Calculated results with some random noise added

A nearest-neighbor pair of Mg in place of one Hf atom and La replacing a Hf atom in polar orthorhombic HfO2 was studied in approximate HSE06 (remark: the host may rearrange around La_Hf–Mg_Hf(+2); the host may rearrange around La_Hf(+1); the host may rearrange around Mg_Hf(+1)), where its pair binding energy at total charge +2 equals 0.73 eV.